Estimates for ideal, clean interfaces

P63/mmc YCuO2(11-22) on Fm-3m PbS(100); estimated r2SCAN+rVV10; work of separation: 0.84 J/m²
Pm-3m TiRe(111) on Fm-3m ScN(100); estimated r2SCAN+rVV10 (remark: this method failed a lab check: work of separation); work of separation: 2.98 J/m²
YAg (100) [Pm-3m] deposited on Ti2Se (100) [Pnnm]; estimated r2SCAN+rVV10; work of separation: 2.78 J/m²
Al3Sc (111)/scheelite-type BaWO4 (101) stack; estimated r2SCAN+rVV10 (remark: this method failed a lab check: a work of adhesion's change between two substrates); work of separation: 0.62 J/m²
Ti5Si4 (001) [P41212] deposited on Ta2Se (001) [P4/nmm]; estimated r2SCAN+rVV10; work of separation: 1.31 J/m²
CaZnF4 (001) [I41/a] deposited on HfO2 (110) [Fm-3m]; estimated r2SCAN+rVV10; work of separation: 1.6 J/m²
Cu3Au (100) [Pm-3m] deposited on CuS2 (100) [Pa-3]; estimated r2SCAN+rVV10; work of separation: 1.9 J/m²
Nb5Se4 (110) [I4/m] deposited on Ta3B2 (111) [P4/mbm]; estimated r2SCAN+rVV10; work of separation: 2.66 J/m²
P21/c Pd7Se2(10-1) on Cmc21 Bi2GeO5(100); estimated r2SCAN+rVV10 (remark: this method failed a lab check: work of separation); work of separation: 1.18 J/m²
Cu2WS4 (001) [I-42m] deposited on Cu2ZnSnS4 (100) [I-4]; estimated r2SCAN+rVV10; work of separation: 0.23 J/m²
TaN (11-20) [P-6m2] deposited on RhTe (10-11) [P63/mmc]; estimated r2SCAN+rVV10; work of separation: 2.76 J/m²
Nb3Sn (111) [Pm-3n] deposited on CoSn2 (100) [I4/mcm]; estimated r2SCAN+rVV10; work of separation: 2.67 J/m²
DyH2 (111) [Fm-3m] deposited on HgIn (01-12) [R-3m]; estimated r2SCAN+rVV10; work of separation: 1.49 J/m²
P63/mmc Ho(10-10) on P6/mmm ThNi2(0001); estimated r2SCAN+rVV10; work of separation: 3.69 J/m²
SrZrO3 (100) [Pm-3m] deposited on Ba3In2O6 (001) [I4/mmm]; estimated r2SCAN+rVV10; work of separation: 2.55 J/m²
Ti3AlC (110) [Pm-3m] deposited on AuI (001) [P42/ncm]; estimated r2SCAN+rVV10 (remark: this method failed a lab check: work of separation); work of separation: 1.79 J/m²
GaN (110) [F-43m] deposited on SiC (100) [F-43m]; estimated r2SCAN+rVV10; work of separation: 3.38 J/m²
Pm-3m LaPd3(100) on Fm-3m SnF3(100); estimated r2SCAN+rVV10 (remark: this method failed a lab check: work of separation); work of separation: 2.8 J/m²
DyH2 (111) [Fm-3m] deposited on SnF3 (100) [Fm-3m]; estimated r2SCAN+rVV10 (remark: this method failed a lab check: work of separation); work of separation: 2.28 J/m²
LiGa (111) [Fd-3m] deposited on MgCu2 (111) [Fd-3m]; estimated r2SCAN+rVV10; work of separation: 1.93 J/m²
Pm-3m MgPd(111) on P42/mnm GeO2(100); estimated r2SCAN+rVV10 (remark: this method failed a lab check: work of separation); work of separation: 1.54 J/m²
Pnma SrRuO3(100) on P6/mmm MgB2(0001); estimated r2SCAN+rVV10; work of separation: 2.98 J/m²
TiS3 (001) [P21/m] deposited on ZnGa2O4 (110) [Fd-3m]; estimated r2SCAN+rVV10; work of separation: 0.36 J/m²
PtTe2 (0001) [P-3m1] deposited on BiSe2 (10-1) [C2/m]; estimated r2SCAN+rVV10 (remark: this method failed a lab check: work of separation); work of separation: 0.39 J/m²